Calculated results with some random noise added

With approximate HSE06, we obtain for a substitutional aluminum atom paired with a substitutional sulfur atom (Al_Si–S_Si) in elemental silicon-I (remark: at or just beyond a band edge in HSE06) a charge-state transition level (0/−) under the CBM of 0.34 eV.
Calculations on interstitial lithium (Li_i) diffusion in wurtzite gallium mononitride (singly positive) with approximate r²SCAN yield an energy barrier for migration along [0 0 1] of 1.37 eV.
Calculations on a substitutional aluminum atom paired with a substitutional tin atom (Al_C–Sn_C) in cubic diamond (carbon) with approximate HSE06 yield a charge-state transition level (+/0) referenced to the VBM of 3.04 eV.
With approximate HSE06, we obtain for a substitutional aluminum impurity at the hafnium site paired with a substitutional lutetium impurity at the hafnium site (Al_Hf–Lu_Hf) in monoclinic hafnium(IV) oxide in P2_1/c (remark: the host may rearrange around Al_Hf–Lu_Hf(0)) a binding energy of the complex for neutral pair from neutral constituents (positive if bound) of 1.37 eV.